Estimates, from a fitted model

For each compound: ML-estimated high-frequency dielectric constant; ML-estimated bulk modulus B [GPa]; ML-estimated maximum zone-centre phonon frequency [cm⁻¹]; ML-estimated forbidden gap [electronvolts]; ML-estimated shear modulus μ [gigapascals]
CuGe3Ho2O10: 3.31, 106, 900, 3.39, 47.2
Pb0.71Sn0.29Te: 37.1, 40.8, 36, 0.11, 23.5
O8Tc2Zn: 3.88, 26.5, 960, 3.29, 16.5
BInN2: 5.4, 192, 1200, 2.71, 102
cadmium monochloride: 4.24, 23.1, 230, 3.54, 9.8
Cs2Na0.3Li1.7SiO4: 2.77, 45.2, 960, 5.75, 20.5
O5RbSiTa: 3.30, 94, 1100, 4.52, 60
LaMg2N4P (Pmn21): 4.98, 133, 980, 3.71, 76
Ce0.05Sn0.95I4: 5.2, 8.7, 200, 2.02, 4.82
SnS0.94Se0.06: 13.7, 34.6, 280, 1.10, 20.7
Mn0.9Ni1.1P2S6: 6.8, 31.8, 620, 1.71, 19.1
zinc hexafluorotitanate: 2.39, 22.0, 650, 5.49, 30.7
CoMnS6Y2: 8.4, 68, 360, 0.99, 35.5
F15NaSn2Y2: 1.96, 35.1, 650, 6.96, 21.3
Ca1.94Ba0.06Ge: 13.9, 38.9, 230, 1.09, 22.7
Fe0.81Cu0.19Cr2S4: 12.2, 84, 390, 0.88, 39.0
Al4F2MgN4 (P6222): 3.38, 153, 830, 5.74, 98
MoO8W2: 5.1, 115, 980, 1.80, 54
Tm0.384Ge0.576Te: 16.8, 40.9, 180, 0.57, 23.3
europium orthotantalate: 4.40, 170, 800, 4.40, 75
Cl7O7Re3: 3.93, 12.9, 1100, 2.78, 8.0
BiCo7O12 (Cm): 9.4, 196, 690, 0.73, 81
O13S4Sr: 2.50, 24.3, 1400, 7.04, 12.7
Sr3Co1.27Fe0.73O6: 4.59, 130, 650, 1.39, 56